Estimated by a model fitted to DFT

cubic CaSe(100) covered by stannite Cu₂CdGeTe₄(001)
functional: ML-r²SCAN+rVV10
work of separation (WoS): 0.63 J/m²

trigonal Ho₂O₂Se(0001) covered by tetragonal Nb₃B₂(110)
functional: ML-r²SCAN+rVV10
remark: this method failed a lab check: work of separation
work of separation (WoS): 2.24 J/m²